Estimated by a model fitted to DFT

LaAlO3 (space group R-3c), Ge hopping between interstitial positions, rhombohedral, net charge 0 by ML-HSE06 => migration barrier 1.04 eV
InP (space group F-43m), diffusion of the W_In-V_In complex, zinc-blende, net charge 0 by ML-predicted r²SCAN => migration barrier 2.16 eV
LiTaO3 (space group R3c), vanadium migration by the interstitial mechanism, rhombohedral, charge +2 by estimated HSE06 => migration barrier 2.28 eV
BN (space group F-43m), Ca migration by the interstitial mechanism, zinc-blende, charge +2 by ML-r²SCAN => migration barrier 2 eV
CdTe (space group F-43m), P hopping between interstitial positions, zinc-blende, singly positive by ML-predicted r²SCAN => migration barrier 0.62 eV
Si (space group Fd-3m), vanadium migration by the vacancy mechanism, diamond-cubic, on Si's site, paired with a vacancy of Si, charge -1 by ML-HSE06 => migration barrier 1.75 eV
GaP (space group F-43m), diffusion of the Lu_Ga-V_Ga complex, zinc-blende, triply negative by estimated r²SCAN => migration barrier 2.26 eV
Si2N2O (space group Cmc21), I migration by the interstitial mechanism, orthorhombic, charge +1 by ML-predicted r²SCAN => migration barrier 0.76 eV
ZnS (space group F-43m), vanadium migration by the interstitial mechanism, zinc-blende, charge +2 by estimated r²SCAN => migration barrier 1.19 eV
HfO2 (space group Pca21), As hopping between interstitial positions, polar orthorhombic, net charge 0 by ML-estimated HSE06 => migration barrier 1.16 eV
BAs (space group F-43m), Sr migration by the vacancy mechanism, zinc-blende, on B's site, paired with a vacancy of B, charge -4 by estimated r²SCAN => migration barrier 3.81 eV
YF3 (space group Pnma), I migration by the vacancy mechanism, orthorhombic, on F's site, paired with a vacancy of F, charge +1 by surrogate r²SCAN => migration barrier 1.68 eV
SnO (space group P4/nmm), S migration by the vacancy mechanism, tetragonal, on O's site, paired with a vacancy of O, charge +2 by surrogate HSE06 => migration barrier 1.42 eV
ZrO2 (space group P42/nmc), diffusion of the N_O-V_O complex, tetragonal, singly positive by ML-predicted HSE06 => migration barrier 1.21 eV
SiO2 (space group P3221), Cu hopping between interstitial positions, α-quartz, doubly positive by estimated r²SCAN => migration barrier 0.11 eV
ZrSiO4 (space group I41/amd), As hopping between interstitial positions, zircon-type, net charge +5 by estimated r²SCAN => migration barrier 1.5 eV
Al2O3 (space group R-3c), Sc hopping between interstitial positions, corundum, triply positive by ML-predicted r²SCAN => migration barrier 3.62 eV
TiSi2 (space group Fddd), diffusion of the Sr_Ti-V_Ti complex, C54 by estimated r²SCAN => migration barrier 3.85 eV
In2O3 (space group Ia-3), Nb hopping between interstitial positions, bixbyite, doubly positive by surrogate HSE06 => migration barrier 1.71 eV
Ge (space group Fd-3m), P migration by the interstitial mechanism, diamond-cubic, charge +3 by ML-r²SCAN => migration barrier 1.21 eV
Sc2O3 (space group Ia-3), diffusion of the Te_O-V_O complex, bixbyite, net charge 0 by ML-estimated r²SCAN => migration barrier 3.03 eV
Cu2O (space group Pn-3m), W hopping between interstitial positions, cuprite, doubly positive by ML-predicted r²SCAN => migration barrier 1.25 eV
ZnSe (space group F-43m), diffusion of the P_Se-V_Se complex, zinc-blende, singly negative by ML-predicted r²SCAN => migration barrier 2.36 eV
Ga2O3 (space group C2/m), Ni hopping between interstitial positions, β-phase, net charge 0 by ML-r²SCAN => migration barrier 0.31 eV